Surrogate-model predictions

{"compound": "PdCu3(111) (Pm-3m)/Al(111) (Fm-3m) junction", "method": "ML-predicted r2SCAN+rVV10", "work per unit area to separate the interface into two free surfaces [J/m^2]": 3.3}